Estimated by a model fitted to DFT

With ML-r2SCAN meta-GGA, we obtain for S diffusing interstitially in 4H-SiC (P6_3mc) (charge state +1) a migration barrier of 1.88 eV.